Machine-learning estimates, not calculations

1. tetragonal Nb3Si2 (111)/tetragonal TiAl3 (101) junction: ML-r²SCAN+rVV10 work of separation 3.81 J/m²
2. hexagonal MoN (11-20)/orthorhombic PtF4 (100) junction: ML-r²SCAN+rVV10 (remark: this method failed a lab check: work of separation) work of separation 3.67 J/m²
3. R-3c LaCuO3(10-14) on Pm-3m TiTc(110): ML-r²SCAN+rVV10 work of separation 5.37 J/m²
4. hexagonal CuScO2 (11-22)/cubic Li2S (110) junction: ML-r²SCAN+rVV10 work of separation 1.15 J/m²
5. bcc Na (100)/cubic BaS (100) junction: ML-r²SCAN+rVV10 (remark: this method failed a lab check: work of separation) work of separation 0.3 J/m²
6. Pmmn RuB2(110) on P21212 Pd7Se4(110): ML-r²SCAN+rVV10 work of separation 2.74 J/m²
7. orthorhombic ScGe (111)/tetragonal Nb4N5 (100) junction: ML-r²SCAN+rVV10 work of separation 2.05 J/m²
8. hexagonal Ta2AlC (0001)/orthorhombic Ir2Si (001) junction: ML-r²SCAN+rVV10 work of separation 5.63 J/m²